Output of a DFT surrogate for possibly hypothetical materials:

crystal  symmetry  functional  result
rhombohedral BeCs6Cl8  R-3  ML-r²SCAN+rVV10 shifted to the HSE06 gap  direct optical absorption onset E_onset at 10 μm⁻¹ 6.97 eV
Zn3Ni3MnO8  R-3m  ML-r²SCAN+U  bulk modulus (K) 185 GPa